ML-HSE06 predicts that the (110) face of niobium dioxide fluoride (NbO2F) (Imma) (from the bulk band edges) has an ionization energy of 9.32 eV.